Surrogate-model predictions

{"formula": "cubic FeNi3(111) deposited on C40 tantalum digermanide (0001)", "xc": "ML-r2SCAN+rVV10", "work per unit area to separate the interface into two free surfaces [J/m^2]": 3.87}
{"formula": "P42/nmc Nb4O5(201) on P213 PdGa(111)", "xc": "ML-r2SCAN+rVV10", "work per unit area to separate the interface into two free surfaces [J/m^2]": 2.05}
{"formula": "P21/m HfTe3(001) on Fd-3m LaPt2(100)", "xc": "ML-r2SCAN+rVV10", "work per unit area to separate the interface into two free surfaces [J/m^2]": 1.61}
{"formula": "α-W(100) deposited on D8m pentavanadium trisilicide (110)", "xc": "ML-r2SCAN+rVV10", "work per unit area to separate the interface into two free surfaces [J/m^2]": 6.39}
{"formula": "cubic lanthanum(110) deposited on rhombohedral cadmium cyanamide (11-20)", "xc": "ML-r2SCAN+rVV10", "remark": "this method failed a lab check: work of separation", "work per unit area to separate the interface into two free surfaces [J/m^2]": 1.74}
{"formula": "I41/a SrZnF4(001) on R-3c LaAlO3(01-12)", "xc": "ML-r2SCAN+rVV10", "work per unit area to separate the interface into two free surfaces [J/m^2]": 1.31}
{"formula": "rhombohedral diyttrium carbide (0001) deposited on silicon carbide (111)A [F-43m]", "xc": "ML-r2SCAN+rVV10", "remark": "this method failed a lab check: work of separation", "work per unit area to separate the interface into two free surfaces [J/m^2]": 3.53}
{"formula": "antifluorite beryllium carbide (111) deposited on α-CdP2(100)", "xc": "ML-r2SCAN+rVV10", "work per unit area to separate the interface into two free surfaces [J/m^2]": 0.65}
{"formula": "tetragonal Sr4As2O(101) deposited on hexagonal boron nitride (0001)", "xc": "ML-r2SCAN+rVV10", "work per unit area to separate the interface into two free surfaces [J/m^2]": 0.38}
{"formula": "niobium(110)/molybdenum diboride (01−12) stack", "xc": "ML-r2SCAN+rVV10", "remark": "this method has passed no lab check, and failed one on pairs that react", "reversible work per unit area to separate the interface into two free surfaces [J/m^2]": 5.04}
{"formula": "anti-ThCr2Si2-type Gd2BiO2(101) deposited on 1T-PdTe2(0001)", "xc": "ML-r2SCAN+rVV10", "work per unit area to separate the interface into two free surfaces [J/m^2]": 0.92}
{"formula": "orthorhombic strontium hafnate (010) deposited on monoclinic lithium orthotantalate (001)", "xc": "ML-r2SCAN+rVV10", "work per unit area to separate the interface into two free surfaces [J/m^2]": 2.43}
{"formula": "Fd-3m NdPt2(100) on Pm-3m SrTiO3(100)", "xc": "ML-r2SCAN+rVV10", "remark": "this method failed a lab check: work of separation", "work per unit area to separate the interface into two free surfaces [J/m^2]": 2.71}
{"formula": "zinc-blende zinc telluride (110) deposited on L-Mg2NF(001)", "xc": "ML-r2SCAN+rVV10", "work per unit area to separate the interface into two free surfaces [J/m^2]": 0.48}
{"formula": "cubic iron(110) deposited on monoclinic tantalum diarsenide (10-1)", "xc": "ML-r2SCAN+rVV10", "work per unit area to separate the interface into two free surfaces [J/m^2]": 2.71}
{"formula": "hexagonal copper scandium oxide (11-20) deposited on cubic strontium titanate (110)", "xc": "ML-r2SCAN+rVV10", "work per unit area to separate the interface into two free surfaces [J/m^2]": 1.47}
{"formula": "face-centered cubic nickel(111) deposited on rhombohedral RbLaS2(10-14)", "xc": "ML-r2SCAN+rVV10", "remark": "this method failed a lab check: work of separation", "work per unit area to separate the interface into two free surfaces [J/m^2]": 1.27}
{"formula": "tetragonal Ta4N5(100) deposited on tetragonal Th2N2Te(101)", "xc": "ML-r2SCAN+rVV10", "remark": "this method failed a lab check: work of separation", "work per unit area to separate the interface into two free surfaces [J/m^2]": 1.94}
{"formula": "cubic cobalt aluminide (110) deposited on tetragonal InGaP2(112) [zincblende (110)]", "xc": "ML-r2SCAN+rVV10", "remark": "this method failed a lab check: work of separation", "work per unit area to separate the interface into two free surfaces [J/m^2]": 2.09}
{"formula": "cubic zirconium dodecaboride (100) deposited on rhombohedral LaCuO3(10-14)", "xc": "ML-r2SCAN+rVV10", "work per unit area to separate the interface into two free surfaces [J/m^2]": 3.22}
{"formula": "cubic zirconium dodecaboride (111) deposited on hexagonal tungsten mononitride (0001)", "xc": "ML-r2SCAN+rVV10", "work per unit area to separate the interface into two free surfaces [J/m^2]": 6.84}
{"formula": "half-Heusler TmNiSb(110) deposited on spinel magnesium scandium sulfide (110)", "xc": "ML-r2SCAN+rVV10", "work per unit area to separate the interface into two free surfaces [J/m^2]": 1.33}
{"formula": "trigonal platinum diselenide (0001) deposited on trigonal Ag2BaS2(0001)", "xc": "ML-r2SCAN+rVV10", "remark": "this method failed a lab check: work of separation", "work per unit area to separate the interface into two free surfaces [J/m^2]": 0.56}
{"formula": "monoclinic cobalt monogermanide (110) deposited on trigonal lanthanum oxysulfide (0001)", "xc": "ML-r2SCAN+rVV10", "remark": "this method failed a lab check: work of separation", "work per unit area to separate the interface into two free surfaces [J/m^2]": 0.99}
{"formula": "iridium(001)/lanthanum indate (100) stack", "xc": "ML-r2SCAN+rVV10", "remark": "this method failed a lab check: a work of adhesion's change between two substrates", "reversible work per unit area to separate the interface into two free surfaces [J/m^2]": 2.42}
{"formula": "rhombohedral bismuth(01-12) deposited on cubic LaPt2(110)", "xc": "ML-r2SCAN+rVV10", "work per unit area to separate the interface into two free surfaces [J/m^2]": 1.8}
{"formula": "cubic lutetium titanate (100) deposited on monoclinic tantalum oxynitride (100)", "xc": "ML-r2SCAN+rVV10", "work per unit area to separate the interface into two free surfaces [J/m^2]": 1.81}
{"formula": "I4/mcm Cr5B3(101) on Pm-3m Ba3SnO(100)", "xc": "ML-r2SCAN+rVV10", "work per unit area to separate the interface into two free surfaces [J/m^2]": 2.32}
{"formula": "D8m pentavanadium trisilicide (100) deposited on hexagonal hafnium(10-10)", "xc": "ML-r2SCAN+rVV10", "work per unit area to separate the interface into two free surfaces [J/m^2]": 4.31}
{"formula": "cubic niobium nitride (100) deposited on bcc niobium(100)", "xc": "ML-r2SCAN+rVV10", "work per unit area to separate the interface into two free surfaces [J/m^2]": 2.77}
{"formula": "cubic iridium(110) deposited on tetragonal copper dialuminide (211)", "xc": "ML-r2SCAN+rVV10", "work per unit area to separate the interface into two free surfaces [J/m^2]": 5.42}
{"formula": "P21/c Ba2Bi2O5(10-1) on P63/m Si3N4(10-10)", "xc": "ML-r2SCAN+rVV10", "work per unit area to separate the interface into two free surfaces [J/m^2]": 1.75}